At the ML-r2SCAN meta-GGA level, tetragonal NdOsSi₃ [I4mm] shows a universal anisotropy factor A_U of 0.042.
According to ML-r2SCAN meta-GGA, tetragonal MoPd₅Sc₄ [P4/mmm] has a Debye temperature θ_D of 316 K.
According to ML-r2SCAN with spin–orbit coupling, tetragonal BaNa₃Y₄Al₃O₁₃ [P4nc] has a conduction band spin splitting parameter α_c of 0.0453 eV Å.
According to ML-r2SCAN+rVV10 with HSE06 band edges, MgF₂(100)/SrMg₂Bi₂(0001) has a conduction-band edge of MgF₂ above that of SrMg₂Bi₂ of 1.11 eV.
At the ML-r2SCAN meta-GGA level, monoclinic Sr₆CaOs₂O₁₂ [C2/m] shows a gap to the next-higher conduction band in the same spin channel of 0.03 eV.
At the ML-r2SCAN meta-GGA level, orthorhombic ZrNi₆Zn₅ [Cmmm] shows a ρλ along the most favorable axis of 9.4 ×10⁻¹⁶ Ω m².
At the ML-r2SCAN+rVV10 level, PaSn [Immm] shows a ρλ along the worst axis of 31.7 ×10⁻¹⁶ Ω m².
At the ML-r2SCAN meta-GGA level, hexagonal IrZnIn₂ [P6₃/mmc] shows a L* (CIELAB colour) of 73.8.
At the ML-r2SCAN meta-GGA level, orthorhombic Ca₂GeS₃F₂ [Pnma] shows a universal anisotropy factor A_U of 0.284.
According to ML-r2SCAN meta-GGA, tetragonal LaInF₆ [P4₂/mcm] has a 13 component of the elastic stiffness tensor in Voigt notation of 53 GPa.
According to ML-r2SCAN+U+rVV10, MnSnF4 [C2] has a pressure coefficient of the band gap dE_g/dP of -40 meV/GPa.
According to ML-r2SCAN meta-GGA, tetragonal Ni₅Al₂Si [I4/mmm] has a v_m of 3.86 km/s.
At the ML-r2SCAN meta-GGA level, WSi4Ru [F-43m] shows an imaginary part of the interband dielectric function at 1.5 eV of 15.3.
At the ML-r2SCAN meta-GGA level, trigonal Hf₅Mn₄ [P3̄m1] shows a magnetization M of 0.002 μB/atom.
According to ML-r2SCAN+U, monoclinic BeV₂O₄ [P2₁/c] has an energy gain of the FM state over the most stable alternative spin configuration of -18 meV per magnetic atom.
According to ML-r2SCAN meta-GGA, tetragonal NbN₃Zn₄ [P4/mmm] has a DOS at E_F of 0.155 per eV per atom.